Formula	Theory	Remark	Electron barrier from the first layer into the second [eV]
InAlSb (In fraction 0.0625)/InGaSb (In fraction 0.1875) heterojunction, pseudomorphic on GaSb(001)	ML-HSE06 with spin–orbit coupling	this method failed a lab check	-0.54